Surrogate-model predictions

Q: What does estimated r2SCAN+rVV10 give for the iron(100) (Im-3m)/lutetium oxide (100) (Ia-3) interface (remark: this method failed a lab check: work of separation)?
A: The work of separation is 1.09 J/m².

Q: What does estimated r2SCAN+rVV10 give for the YbPd(111) (Pm-3m)/dysprosium(0001) (P6_3/mmc) interface?
A: The work of separation is 2.63 J/m².

Task: estimate the estimated r2SCAN+rVV10 result for the neodymium monoselenide (100) (Fm-3m)/molybdenum diselenide (0001) (P6_3/mmc) interface (remark: this method failed a lab check: work of separation).
Answer: work of separation 0.62 J/m²

Q: What does estimated r2SCAN+rVV10 give for the Bi2OS2(001) (P4/nmm)/SrZnF4(101) (I4_1/a) interface?
A: The work of separation is 0.47 J/m².

Task: estimate the estimated r2SCAN+rVV10 result for the V3S(100) (I-42m)/technetium(10-10) (P6_3/mmc) interface.
Answer: work of separation 4.39 J/m²

Task: estimate the estimated r2SCAN+rVV10 result for the cobalt distannide (101) (I4/mcm)/barium hydride (100) (Pnma) interface (remark: this method failed a lab check: work of separation).
Answer: work of separation 0.95 J/m²

Task: estimate the estimated r2SCAN+rVV10 result for the tantalum oxynitride (11-1) (P2_1/c)/strontium zinc oxide (101) (Pnma) interface.
Answer: work of separation 1.44 J/m²

Task: estimate the estimated r2SCAN+rVV10 result for the aluminum diboride (10-12) (P6/mmm)/tantalum hemicarbide (01-11) (P-3m1) interface.
Answer: work of separation 3.3 J/m²

Task: estimate the estimated r2SCAN+rVV10 result for the TbMg(111) (Pm-3m)/InGaSb2(001) (P-4m2) [zincblende (100)] interface (remark: this method failed a lab check: work of separation).
Answer: work of separation 2.4 J/m²

Task: estimate the estimated r2SCAN+rVV10 result for the PdHg(110) (P4/mmm)/molybdenum phosphide (10-10) (P-6m2) interface.
Answer: work of separation 2 J/m²

Q: What does estimated r2SCAN+rVV10 give for the hafnium nitride (100) (Fm-3m)/bismuth phosphate (10-10) (P3_121) interface (remark: this method failed a lab check: work of separation)?
A: The work of separation is 2.32 J/m².

Q: What does estimated r2SCAN+rVV10 give for the SrAg5(11-21) (P6/mmm)/dicalcium aluminate (010) (Ima2) interface (remark: this method failed a lab check: work of separation)?
A: The work of separation is 1.14 J/m².

Q: What does estimated r2SCAN+rVV10 give for the zirconium monosulfide (001) (P4/nmm)/Nb3Au(100) (Pm-3n) interface?
A: The work of separation is 2.39 J/m².

Q: What does estimated r2SCAN+rVV10 give for the magnesium(10-10) (P6_3/mmc)/lithium chloride (100) (Fm-3m) interface (remark: this method failed a lab check: work of separation)?
A: The work of separation is 0.24 J/m².

Q: What does estimated r2SCAN+rVV10 give for the Nb3Si2(110) (P4/mbm)/dinickel germanide (100) (Pnma) interface?
A: The work of separation is 3.76 J/m².

Task: estimate the estimated r2SCAN+rVV10 result for the tantalum dioxide (110) (P4_2/mnm)/lithium selenide (110) (Fm-3m) interface (remark: this method failed a lab check: work of separation).
Answer: work of separation 0.81 J/m²

Task: estimate the estimated r2SCAN+rVV10 result for the Co2AlSi2(11-20) (P-3m1)/diplatinum silicide (112) (I4/mmm) interface.
Answer: work of separation 3.07 J/m²

Task: estimate the estimated r2SCAN+rVV10 result for P4/mbm Ta3B2(100) on P6/mmm FeSn(0001).
Answer: work of separation 4.47 J/m²

Task: estimate the estimated r2SCAN+rVV10 result for the Gd2BiO2(103) (I4/mmm)/tantalum carbide (100) (Fm-3m) interface.
Answer: work of separation 1.48 J/m²

Q: What does estimated r2SCAN+rVV10 give for the scandium antimonide (100) (Fm-3m)/titanium(0001) (P6_3/mmc) interface?
A: The work of separation is 2.62 J/m².

Task: estimate the estimated r2SCAN+rVV10 result for the HgCdO2(11-1) (C2/m)/carbon(111) (Fd-3m) interface.
Answer: work of separation 2.11 J/m²

Task: estimate the estimated r2SCAN+rVV10 result for P4mm BaTiO3(210) on I41/amd HfSiO4(110).
Answer: work of separation 1.29 J/m²

Task: estimate the estimated r2SCAN+rVV10 result for the SrCaSi(001) (Pnma)/strontium oxide (100) (Fm-3m) interface.
Answer: work of separation 0.6 J/m²

Task: estimate the estimated r2SCAN+rVV10 result for the aluminum phosphide (100) (F-43m)/Sr4As2O(001) (I4/mmm) interface.
Answer: work of separation 1.44 J/m²